According to ML-r2SCAN, RbBiO2 (space group R-3m) has a clamped-ion dielectric permittivity ε(∞) of 4.79. At the ML-r2SCAN+rVV10 level, Zn0.89Ta0.11O1.165 glass (remark: a learned potential made the glass) shows a density ρ of 6.11 g cm⁻³. According to ML-r2SCAN, triclinic Ca2HfHg2TeF14 (space group P-1) has a static εr of 10.3. According to ML-r2SCAN, Ca3(BO3)2 (space group R-3c) has a CBM effective mass of 0.58 m_e. At the ML-r2SCAN level, cubic Pr2Zr2O7 (space group Fd-3m) shows a CBM effective mass of 0.89 m_e. According to ML-r2SCAN+rVV10, monoclinic La10H18O7 (space group P21) has a hole effective mass of 2.89 m_e. According to ML-r2SCAN, the (021) surface of orthorhombic Zr3WN (space group Cmcm) has an electron work function of 3.56 eV. At the ML-r2SCAN+rVV10 level, the (221) surface of orthorhombic Cs2LiP (space group Cmcm) shows a VBM depth below vacuum of 1.80 eV. At the ML-r2SCAN level, zircon-type TmVO4 (temp. 300 K) shows an isotopically pure lattice thermal conductivity of 7.6 W/mK. At the ML-HSE06 level, substitutional chromium on the magnesium site in CaTi2O4-type MgAl2O4 (remark: further charges may be stable) shows a (0/+) defect level above the top of the valence band of 3.47 eV. At the ML-r2SCAN level, tetragonal Gd2BeB2O7 (space group P-421m) shows a static εr of 11.9. According to ML-r2SCAN+rVV10, Cu(001) on BaO-ended BaTiO3(001) (cubic perovskite structure) (remark: this method failed a lab check) has a work of separation of 0.60 J m-2. At the ML-r2SCAN+rVV10 level, monolayer Sb2Te3 on Zn(10-10) shows a work of separation without relaxation of 0.45 J m-2. According to ML-r2SCAN, the (001) surface of tetragonal Ni2Pd5Zn (space group I4/mmm) has an electron work function of 4.57 eV. According to ML-HSE06 + spin-orbit coupling, In0.25Ga0.75N/Al0.3125Ga0.6875N on Al0.25Ga0.75N(10−10) (remark: this method failed a lab check) has a band offset CBM(second layer) − CBM(first layer) of 0.95 eV. At the ML-r2SCAN+rVV10 level, amorphous Si62B38 oxynitride with 82% N (remark: a learned potential made the glass) shows a Young's modulus E of 195 GPa. According to ML-r2SCAN, monoclinic Ti3Ni2Rh2 (space group C2/m) has an E_f of -0.58 eV atom⁻¹. At the ML-r2SCAN+U level, orthorhombic LiMnF4 (space group Cmm2) shows a K0 of 60 GPa. At the ML-r2SCAN level, monoclinic Ce3Al6Pt2Au4 (space group Cm) shows a resistivity ρ at 300 K of 51 μΩ-cm. According to ML-HSE06, the (100) surface of NaMgScTeO6 (space group P21) (from the bulk band edges) has a VBM depth below vacuum of 8.03 eV. According to ML-HSE06, monoclinic Cu2NiAlS4 (space group C2) has an estimated band-gap energy of 0.64 eV. At the ML-r2SCAN with HSE06 band edges level, the Mg–3C-SiC(110) interface (remark: this method failed a lab check) shows a Schottky barrier height for electrons of 0.67 eV. At the ML-RPBE level, the (110) surface of tetragonal LuPO4 (space group I41/amd) shows an O adsorption energy (RPBE) of 3.04 eV. At the ML model of a learned potential level, Sb8Se75Si17 glass shows a density ρ of 3.83 g cm⁻³. According to ML-r2SCAN, rhombohedral MgZr2Tl2RhAu (space group R3m) has an average linear thermal expansion coefficient at room temperature of 11.6 ppm/°C. At the ML-r2SCAN level, rhombohedral K4ZnAs2 (space group R-3m) shows an estimated band-gap energy of 1.04 eV. At the ML-r2SCAN, quasi-harmonic to first order level, cubic W3V3C (space group Fd-3m) shows a r²SCAN orientation-averaged coefficient of linear thermal expansion at room temperature of 5.2 ppm/°C. At the ML-r2SCAN+rVV10 with HSE06 band edges level, the Sn-terminated CaSnO3(010)/Al(111) interface shows a Schottky barrier height for electrons of 0.64 eV. At the ML-r2SCAN level, a neutral Si vacancy in Pa2SiAu3 (space group P6/mmm) (Si-rich) shows an E_f of 2.05 eV. At the ML-r2SCAN+rVV10 level, BaSr3Ag4Bi4 (space group P-4m2) shows a Drude plasma frequency of 1.10 eV. According to ML-r2SCAN with hybrid band edges, amorphous La0.8Hf0.2O1.6 on GaN (remark: a learned potential made the glass; this method failed a lab check) has a band offset CBM(insulator) − CBM(semiconductor) of 1.79 eV. According to ML-r2SCAN, the (0001) surface of NdZr2N3 (space group P-3m1) has an electron work function of 3.22 eV.